According to ML-RPBE, the (010) surface of Ir2MgB2 (Fddd, no. 70) has a RPBE-calculated hydrogen adsorption energy ΔE_H* of -0.62 eV. At the ML-r²SCAN level, the (001) surface of Nb2Ba3S7 (I4/mmm, no. 139) shows a vacuum work function of 3.22 eV. According to ML-r²SCAN, amorphous La63Ba15Fe13Y9 oxide (remark: a learned potential made the glass) has a static relative permittivity of 22.3. At the ML-r²SCAN level, Ag6InTl5Ce3Sr12 (Im-3, no. 204) shows a predicted band gap of 0.00 eV.